Learned estimates of DFT results for real and hypothetical materials (not calculations)

Task: estimate the ML-r2SCAN result for hexagonal Al1 Co1 Sb1 [P6̄2m, #189].
Answer: compression modulus 112 GPa

Task: estimate the ML-r2SCAN result for orthorhombic C1 N11 O6 Sc18 [Pmm2, #25].
Answer: compression modulus 202 GPa

Task: estimate the ML-r2SCAN+rVV10 result for La8Y10Ga3Te12S3 [P-3].
Answer: compression modulus 64 GPa

Task: estimate the ML-r2SCAN result for cubic Ba1 Na1 O6 Si1 Ta1 [F4̄3m, #216].
Answer: compression modulus 203 GPa